Estimates, from a fitted model

Each compound, then its ML-estimated band gap [eV]
NaPr5Nb2PO19: 3.45
As0.4P0.6: 0.21
PbH5C5N0.95Br0.05Cl2O: 3.34
Sr2Ni0.3Zn0.7TeO6: 3.97
Al0.1Ga1.9O3: 5.06
GdTl0.75Rb0.25Se4: 1.34
LiAsWO6: 3.75
Cs2Na0.9Ag0.1YI6: 3.72
Sc0.31Al0.69As: 1.40
LiTi0.6V0.4O2: 1.14
VWO4: 1.01
SrMgBe4Sb4 (space group P-3m1): 0.56
orthorhombic PdTa2O6 (space group Pbca): 2.05
TlAs3O8: 3.70
cubic Mg2Ge0.89Si0.11 (space group Fm-3m): 0.70
Mg0.2Ni0.8O: 3.91
CrTa2N2O11: 2.83
MoLaN3: 1.08
KSi2P2.88B0.12: 1.69
Mg3.8Be0.2Sb3: 0.84
orthorhombic TiCdAg2S4 (space group Pna21): 2.00
DyNi0.184Pd0.736Sb: 0.13
Ba2.9Zn0.1Ag2Sn2Se8: 1.59
Cu3NaPb2S5: 0.83